Estimates for ideal, clean interfaces

Within ML-estimated r²SCAN+rVV10, the rhombohedral NiS (02-21)/monoclinic TaAs2 (20-1) interface is found to have a work of separation of 1.2 J/m².
the L21 Co2MnGe (110)/cubic LaRh2 (110) interface was studied in ML-estimated r²SCAN+rVV10, where its work of separation equals 3.5 J/m².